Ti2TaGe2 [No. 127] by ML-r2SCAN → A_U 0.258
K4NpSc3S8 [No. 166] by ML-r2SCAN+rVV10 → effective mass of electrons in the (001) plane 0.57 m₀
Ag8CeO6 [No. 187] by ML-r2SCAN shifted to the HSE06 gap → ordinary-ray index of refraction at a wavelength of 589 nm 2.79
MgTiO3 (magnesium titanium trioxide) [No. 148], Au_i by ML-r2SCAN, against HSE06's band edges → distance of the deepest charge transition level from the closer band edge 2.26 eV